Surrogate-model predictions

Calculations on hexagonal Zn(0001) on a tetragonal YSi₂(101) substrate with estimated r²SCAN+rVV10 yield a work of separation of 1.68 J/m^2. With estimated r²SCAN+rVV10, we obtain for an Ag(001)/CaTiO₃(100) stack (remark: this method failed a lab check: a work of adhesion's change between two substrates) a work of separation of 0.72 J/m^2. With estimated r²SCAN+rVV10, we obtain for a Cu(001)/NaTaO₃(120) stack (remark: this method failed a lab check: a work of adhesion's change between two substrates) a work of separation of 0.61 J/m^2. Calculations on Ba(110) on OsB2(110) (ruthenium diboride structure) with estimated r²SCAN+rVV10 (remark: this method has passed no lab check, and failed one on pairs that react) yield a work of separation of 2.03 J/m^2. With estimated r²SCAN+rVV10, we obtain for Pm-3m LaZn(110) on P4/nmm PrOCl(001) (remark: this method failed a lab check: work of separation) a work of separation of 0.53 J/m^2. Calculations on tetragonal SnO(001) on a trigonal AgScSe₂(101̄0) substrate with estimated r²SCAN+rVV10 yield a work of separation of 0.54 J/m^2. Calculations on cubic Mo₃Si(100) on a body-centered cubic K(100) substrate with estimated r²SCAN+rVV10 yield a work of separation of 1.1 J/m^2. Calculations on Pm-3n V3Si(100) on I4/mmm TiAl3(112) with estimated r²SCAN+rVV10 yield a work of separation of 3.64 J/m^2. With estimated r²SCAN+rVV10, we obtain for cubic ScPd₃(111) on an orthorhombic Cu₃Sn(100) substrate a work of separation of 3.23 J/m^2. Calculations on hexagonal Mg(101̄1) on a cubic Laves phase MgCu₂(111) substrate with estimated r²SCAN+rVV10 yield a work of separation of 2.37 J/m^2. With estimated r²SCAN+rVV10, we obtain for tetragonal MnPd(101) on a hexagonal YSi₂(101̄1) substrate a work of separation of 2.85 J/m^2. Calculations on hexagonal AuSn(0001) on a WC-type ZrTe(112̄0) substrate with estimated r²SCAN+rVV10 yield a work of separation of 1.87 J/m^2. Calculations on hexagonal Na₃As(101̄0) on a hexagonal AlN(101̄0) substrate with estimated r²SCAN+rVV10 yield a work of separation of 1.1 J/m^2. With estimated r²SCAN+rVV10, we obtain for orthorhombic ScAlN₂(100) [wurtzite (11-20)] on an orthorhombic TlAgTe(101) substrate a work of separation of 0.85 J/m^2. Calculations on hexagonal Cd(101̄1) on a tetragonal SrS₂(001) substrate with estimated r²SCAN+rVV10 (remark: this method failed a lab check: work of separation) yield a work of separation of 1.44 J/m^2. With estimated r²SCAN+rVV10, we obtain for monoclinic NbTe₂(101̄) on a cubic Nb₃Al₂C(100) substrate a work of separation of 1.7 J/m^2.